In0.125Ga0.875As0.625P0.375/In0.6875Al0.1875Ga0.125P on In0.875Ga0.125As(110)
functional: ML-HSE06 with spin–orbit coupling
remark: this method failed a lab check
electron barrier from the first layer into the second: 0.37 eV

interface of In0.875Ga0.125As with AlSb, coherently strained to (001)-oriented In0.125Al0.875Sb
functional: ML-HSE06 with spin–orbit coupling
remark: this method failed a lab check
electron barrier from the first layer into the second: 1.47 eV

interface of CdTe with Hg0.25Zn0.0625Cd0.6875Te, coherently strained to (001)-oriented CdTe
functional: ML-HSE06 with spin–orbit coupling
remark: this method failed a lab check
electron barrier from the first layer into the second: -0.31 eV

interface of Al0.625Ga0.375As0.3125P0.6875 with AlAs0.5625P0.4375, coherently strained to (001)-oriented Si0.25Ge0.75
functional: ML-HSE06 with spin–orbit coupling
remark: this method failed a lab check
electron barrier from the first layer into the second: -0.07 eV

interface of Zn0.375Cd0.625Se with In0.6875Al0.3125P, coherently strained to (001)-oriented InP
functional: ML-HSE06 with spin–orbit coupling
remark: this method failed a lab check
electron barrier from the first layer into the second: 0.58 eV

interface of In0.5Al0.5As with Al0.5Ga0.5P0.25Sb0.75, coherently strained to (001)-oriented In0.3125Al0.6875P
functional: ML-HSE06 with spin–orbit coupling
remark: this method failed a lab check
electron barrier from the first layer into the second: -0.08 eV

Zn0.9375Cd0.0625Se0.1875Te0.8125/In0.0625Al0.9375As0.1875Sb0.8125 on GaSb(110)
functional: ML-HSE06 with spin–orbit coupling
remark: this method failed a lab check
electron barrier from the first layer into the second: 0.26 eV

In0.0625Al0.9375P/In0.375Ga0.625P on GaAs(001)
functional: ML-HSE06 with spin–orbit coupling
remark: this method failed a lab check
electron barrier from the first layer into the second: 0.45 eV

interface of In0.1875Ga0.8125As0.25Sb0.75 with In0.5625Al0.125Ga0.3125As0.25Sb0.75, coherently strained to (001)-oriented GaSb
functional: ML-HSE06 with spin–orbit coupling
remark: this method failed a lab check
electron barrier from the first layer into the second: 0.07 eV

interface of In0.6875Ga0.3125As0.8125P0.1875 with GaAs0.375Sb0.625, coherently strained to (001)-oriented InP
functional: ML-HSE06 with spin–orbit coupling
remark: this method failed a lab check
electron barrier from the first layer into the second: 0.54 eV

In0.4375Al0.5625Sb/In0.5625Al0.4375As0.3125Sb0.6875 on GaSb(110)
functional: ML-HSE06 with spin–orbit coupling
remark: this method failed a lab check
electron barrier from the first layer into the second: -0.29 eV

In0.375Ga0.625As0.8125Sb0.1875/InP on GaSb(001)
functional: ML-HSE06 with spin–orbit coupling
remark: this method failed a lab check
electron barrier from the first layer into the second: 0.35 eV